Machine-learning estimates, not calculations

cubic TiN(100)/cubic KBr(100) by estimated r2SCAN+rVV10 (remark: this method failed a lab check: work of separation) → work of separation per unit area 0.33 J/m2
orthorhombic NiSi(011)/tetragonal TiAl(001) by estimated r2SCAN+rVV10 → work of separation per unit area 4.46 J/m2
P4/mmm CoPt(001) on Fm-3m Th(100) by estimated r2SCAN+rVV10 → work of separation per unit area 4.47 J/m2
Cmcm Pd3S(001) on P-421c Pd4S(110) by estimated r2SCAN+rVV10 → work of separation per unit area 2.99 J/m2
hexagonal ZnO(10-10)/monoclinic HfZrO$_{4}$(10-2) [ferroelectric hafnia (210)] by estimated r2SCAN+rVV10 → work of separation per unit area 1.65 J/m2
ε-Cu$_{15}$Si$_{4}$(110)/hexagonal Hf(10-10) by estimated r2SCAN+rVV10 → work of separation per unit area 3.9 J/m2
Fm-3m Ac(111) on Pm-3m Sr3SnO(110) by estimated r2SCAN+rVV10 → work of separation per unit area 0.82 J/m2
Pnma CoB(110) on Immm LiC(101) by estimated r2SCAN+rVV10 (remark: this method failed a lab check: work of separation) → work of separation per unit area 1.73 J/m2
tetragonal InGaSb$_{2}$(100) [zincblende (110)]/tetragonal ZnGeAs$_{2}$(110) by estimated r2SCAN+rVV10 → work of separation per unit area 0.81 J/m2
cubic ZrRu(110)/tetragonal HfH$_{2}$(101) by estimated r2SCAN+rVV10 → work of separation per unit area 2.94 J/m2
Fm-3m ThGe(100) on P-3m1 ZrS2(0001) by estimated r2SCAN+rVV10 (remark: this method failed a lab check: work of separation) → work of separation per unit area 0.93 J/m2
rhombohedral Bi$_{4}$Se$_{3}$(0001)/orthorhombic Ir$_{2}$Si(010) by estimated r2SCAN+rVV10 → work of separation per unit area 1.36 J/m2
orthorhombic NiGe(011)/orthorhombic PtF$_{4}$(110) by estimated r2SCAN+rVV10 (remark: this method failed a lab check: work of separation) → work of separation per unit area 2.01 J/m2
orthorhombic AlInN$_{2}$(010) [wurtzite (10-10)]/tetragonal SrTiN$_{2}$(001) by estimated r2SCAN+rVV10 → work of separation per unit area 1.03 J/m2
rutile-type RuO$_{2}$(100)/cubic MgAg(111) by estimated r2SCAN+rVV10 → work of separation per unit area 2.55 J/m2
tetragonal PbTiO$_{3}$(100)/orthorhombic Sr$_{2}$Nb$_{2}$O$_{7}$(010) by estimated r2SCAN+rVV10 → work of separation per unit area 1.31 J/m2
orthorhombic Ir$_{2}$Si(010)/TiO$_{2}$(101) [I4$_{1}$/amd] by estimated r2SCAN+rVV10 (remark: this method failed a lab check: work of separation) → work of separation per unit area 0.98 J/m2
FeSi-type PdGa(100)/quartz-type AlAsO$_{4}$(01-12) by estimated r2SCAN+rVV10 (remark: this method failed a lab check: work of separation) → work of separation per unit area 1.3 J/m2
Pnma Ru4Si3(001) on I41/a CaZnF4(101) by estimated r2SCAN+rVV10 (remark: this method failed a lab check: work of separation) → work of separation per unit area 1.3 J/m2
hexagonal PdTe(0001)/tetragonal Li$_{2}$CN$_{2}$(100) by estimated r2SCAN+rVV10 (remark: this method failed a lab check: work of separation) → work of separation per unit area 0.39 J/m2
rhombohedral PdCoO$_{2}$(01-15)/cubic ScAs(100) by estimated r2SCAN+rVV10 → work of separation per unit area 2.04 J/m2
Fm-3m TiN(100) on Fd-3m LiZn(100) by estimated r2SCAN+rVV10 → work of separation per unit area 2.04 J/m2
orthorhombic NiFe$_{2}$O$_{4}$(100) [spinel (110)]/cubic CoCr$_{2}$O$_{4}$(110) by estimated r2SCAN+rVV10 → work of separation per unit area 3.87 J/m2
cubic Ir(110)/cubic LaPt$_{2}$(110) by estimated r2SCAN+rVV10 → work of separation per unit area 4.73 J/m2